Estimated by a model fitted to DFT

| crystal | method | remark | work of separation [J/m^2] |
|---|---|---|---|
| Hf(10-10) on Ni₃Si(100) | ML-predicted r²SCAN+rVV10 | - | 5.1 |
| NiSb₂(110) on SrTiO₃(100) | ML-predicted r²SCAN+rVV10 | this method failed a lab check: work of separation | 1.02 |
| CoSi₂(110) on Xe(111) | ML-predicted r²SCAN+rVV10 | this method failed a lab check: work of separation | 0.25 |
| Cu(111) on La₂O₂Te(103) | ML-predicted r²SCAN+rVV10 | this method failed a lab check: work of separation | 1.19 |
| Cmcm ZrSi(001) on P6/mmm BaAg5(0001) | ML-predicted r²SCAN+rVV10 | - | 2 |
| Fm-3m LaSb(100) on P6/mmm HfB2(10-11) | ML-predicted r²SCAN+rVV10 | - | 2.12 |
| MnAl(001) on Sr₂NI(11-20) | ML-predicted r²SCAN+rVV10 | this method failed a lab check: work of separation | 1.25 |
| YGe(001) on ScSb(100) | ML-predicted r²SCAN+rVV10 | - | 1.11 |
| Er(0001) on CaAg(111) | ML-predicted r²SCAN+rVV10 | - | 1.79 |
| MoSi₂(110) on HfMo₂(100) | ML-predicted r²SCAN+rVV10 | - | 4.28 |
| Zn(0001) coating on ζ-Fe2N-type Mo₂C(110) | ML-predicted r²SCAN+rVV10 | this method has passed no lab check, and failed one on pairs that react | 3.14 |
| Mg(10-10) on Ba₂TiO₄(010) | ML-predicted r²SCAN+rVV10 | this method failed a lab check: work of separation | 0.72 |
| Pnma SrRuO3(010) on I4/mcm W2B(001) | ML-predicted r²SCAN+rVV10 | - | 5.46 |
| ScPt₃(110) on TiIr₃(110) | ML-predicted r²SCAN+rVV10 | - | 6.19 |
| Mg₂PN₃(100) on hexagonal MoS₂(0001) | ML-predicted r²SCAN+rVV10 | - | 0.48 |
| YGe₃(021) on Pt(110) | ML-predicted r²SCAN+rVV10 | - | 4.3 |
| Zr₃Te(110) on PbS(100) | ML-predicted r²SCAN+rVV10 | this method failed a lab check: work of separation | 2.8 |
| Hf₅Ge₃(10-10) on TiRe(110) | ML-predicted r²SCAN+rVV10 | - | 4.98 |
| Fd-3m LiGa(110) on Fm-3m ThP(100) | ML-predicted r²SCAN+rVV10 | - | 1.17 |
| Ac(111) on KN₃(100) | ML-predicted r²SCAN+rVV10 | this method failed a lab check: work of separation | 0.62 |
| Mo₂B(001) on CrB₄(101) | ML-predicted r²SCAN+rVV10 | - | 5.39 |
| CaS(100) on AgScO₂(0001) | ML-predicted r²SCAN+rVV10 | - | 1.27 |
| Ir(001) coating on TiO₂(001) (brookite type) | ML-predicted r²SCAN+rVV10 | this method failed a lab check: a work of adhesion's change between two substrates | 1.41 |
| P4/mmm CoPt(001) on Fddd SrN6(001) | ML-predicted r²SCAN+rVV10 | this method failed a lab check: work of separation | 1.33 |
| C2/m TaSb2(20-1) on P-1 HfZrO4(001) [baddeleyite (001)] | ML-predicted r²SCAN+rVV10 | this method failed a lab check: work of separation | 0.85 |
| P4/mbm Nb3B2(111) on P-3m1 Hf2N2S(01-11) | ML-predicted r²SCAN+rVV10 | this method failed a lab check: work of separation | 2.68 |
| CoGa(110) on MoSi₂(110) | ML-predicted r²SCAN+rVV10 | - | 3.62 |
| Au(110) on TaAs(001) | ML-predicted r²SCAN+rVV10 | - | 3.35 |
| Ir₄Si₅(001) on B₆P(0001) | ML-predicted r²SCAN+rVV10 | this method failed a lab check: work of separation | 3.74 |
| Pt(100) on ErAuSn(110) | ML-predicted r²SCAN+rVV10 | this method failed a lab check: work of separation | 4.03 |
| W(110) on KBr(110) (rock salt structure) | ML-predicted r²SCAN+rVV10 | this method failed a lab check: a work of adhesion's change between two substrates | 0.58 |
| ThN(100) on KF(100) | ML-predicted r²SCAN+rVV10 | this method failed a lab check: work of separation | 1.07 |